an ML model of the study of a defect (r2SCAN, against HSE06's band edges) predicts that a Ni_i center in Al2CTe (I-42d) (remark: further charges may be stable) has a ΔH_f of the defect at E_F = E_VBM + E_g/2 in its most favorable growth limit of 2.32 eV.
ML-r2SCAN predicts that CoCr2Se3S (Cm) (at 300 K) has a lattice thermal conductivity without isotope scattering of 3.6 W m⁻¹ K⁻¹.
ML-r2SCAN with HSE06 band edges predicts that LuB2 deposited on AlGaN2(000-1) (remark: this method failed a lab check) has an electron Schottky barrier of 0.38 eV.
ML-r2SCAN gives As in Ru at 450 K a grain boundary segregation free energy of -0.97 eV.
ML-r2SCAN gives MnTiO4 (Cmmm) a shear modulus μ of 126 GPa.
ML-r2SCAN predicts that the (110) surface of BaSr2Ca6As6 (C2) (from the bulk band edges) has a VBM depth below vacuum of 3.23 eV.
ML-r2SCAN gives AlBa3Na3P4 (P63mc) (temperature: 300 K) a lattice thermal conductivity without isotope scattering of 1.28 W m⁻¹ K⁻¹.
ML-r2SCAN gives amorphous Y42Co30Si23Ti5 oxide (remark: a learned potential made the glass) a static dielectric constant of 14.1.
ML-r2SCAN+rVV10 with HSE06 band edges gives cubic V3Ge(110)/monoclinic In6S7(100) (remark: this method failed a lab check) an electron Schottky barrier of 0.11 eV.
ML-r2SCAN predicts that Rh2SrZn3(11-20) surface (P6/mmm) has an E_vac − E_F of 3.63 eV.
ML-r2SCAN with HSE06's shift gives melt-quenched amorphous Ga23As27Se50 (at.%) (remark: a learned potential made the glass; this method failed a lab check) an estimated E_g (Tauc) of 1.45 eV.
ML-r2SCAN+rVV10 gives the interface between TiN(001) and baryte-type BaSO4(001) (remark: this method failed a lab check) an interfacial cleavage energy of 0.53 J m⁻².
ML-r2SCAN on a learned potential's paths gives O migration by the vacancy mechanism in LaYO2 (R-3m) (path: the easiest) an E_m of 2.18 eV.
ML-r2SCAN gives B2Co3W(0001) surface (R-3m) an E_surf of 3.03 J m⁻².
an ML model of a dielectric-dependent hybrid+SOC predicts that LaScO3/PbZrO3, (001) orientation, at the in-plane lattice constant of LaScO3 (remark: this method failed a lab check) has a VBO (LaScO3 − PbZrO3) of -0.85 eV.
ML-r2SCAN+rVV10 gives Li3S3TeV (P-43m) (remark: without LO-TO splitting) a highest optical phonon frequency at Γ of 488 cm-1.
ML-r2SCAN gives the (010) surface of Mg3Hg4P2H4O2 (Pcca) (from the bulk band edges) a VBM depth below vacuum of 5.13 eV.
ML-r2SCAN predicts that one vanadium and one zinc atom with their lattice sites swapped in NV2Zn (P63/mmc) (charge: 0) has a total energy change on exchanging the positions of two nearby atoms of 2.57 eV.
ML-r2SCAN predicts that amorphous In47Sn32Zn21 oxide (remark: a learned potential made the glass) has a static dielectric constant of 15.5.
ML-r2SCAN gives the Tl impurity in Ag at T = 550 K a grain boundary segregation free energy of -0.25 eV.
ML-r2SCAN gives K4NaO5RbZn2 (I-4) an effective mass of electrons of 0.42 mₑ.
ML-r2SCAN+rVV10 gives monoclinic CuAl(001)/chalcopyrite AgAlTe2(101) (remark: this method failed a lab check) a work of separation (WoS) of 1.29 J m⁻².
ML-r2SCAN predicts that Zn6MnSe8 (Fm-3m) has an incompressibility of 70 GPa.
ML-r2SCAN predicts that Sc2Ga (I4/mcm) has an average linear thermal expansivity at T = 300 K of 12.1 ×10⁻⁶ K⁻¹.